Estimated by a model fitted to DFT

Pm-3m Fe4N(111) on Pm-3m ZrIr3(100) by ML-predicted r2SCAN+rVV10 => work per unit area to separate the interface into two free surfaces 5.7 J m-2
Pm-3m YZn(100) on R-3m RbTmS2(10-14) by ML-predicted r2SCAN+rVV10 (remark: this method failed a lab check: work of separation) => work per unit area to separate the interface into two free surfaces 1.5 J m-2
P63/mmc WB2(10-12) on P4/mbm RbAlF4(100) by ML-predicted r2SCAN+rVV10 (remark: this method failed a lab check: work of separation) => work per unit area to separate the interface into two free surfaces 0.6 J m-2
Sc(0001) on NiGe(011) (MnP structure) by ML-predicted r2SCAN+rVV10 (remark: this method has passed no lab check, and failed one on pairs that react) => reversible work per unit area to separate the interface into two free surfaces 3.7 J m-2
Pm-3n Nb3Au(100) on Cmcm ScGe(111) by ML-predicted r2SCAN+rVV10 => work per unit area to separate the interface into two free surfaces 3.1 J m-2
P42/mnm Ti2N(210) on 6H SiC(0001)A by ML-predicted r2SCAN+rVV10 (remark: this method failed a lab check: work of separation) => work per unit area to separate the interface into two free surfaces 4.1 J m-2
Pm-3n V3Sn(100) on R-3c IrF3(10-11) by ML-predicted r2SCAN+rVV10 (remark: this method failed a lab check: work of separation) => work per unit area to separate the interface into two free surfaces 4.2 J m-2
P63/mmc Dy(10-11) on Pnma Ni2Ge(100) by ML-predicted r2SCAN+rVV10 => work per unit area to separate the interface into two free surfaces 3.3 J m-2
C2/m Pt3Si(10-1) on P42/mnm SnO2(100) by ML-predicted r2SCAN+rVV10 (remark: this method failed a lab check: work of separation) => work per unit area to separate the interface into two free surfaces 1.4 J m-2
Cmc21 WP2(010) on R-3m RbErS2(10-11) by ML-predicted r2SCAN+rVV10 (remark: this method failed a lab check: work of separation) => work per unit area to separate the interface into two free surfaces 0.6 J m-2
P63mc GaN(10-10) on I4/mmm OsAl2(001) by ML-predicted r2SCAN+rVV10 => work per unit area to separate the interface into two free surfaces 2.7 J m-2
P21/m V2O5(001) on R-3m RbHoSe2(0001) by ML-predicted r2SCAN+rVV10 => work per unit area to separate the interface into two free surfaces 0.6 J m-2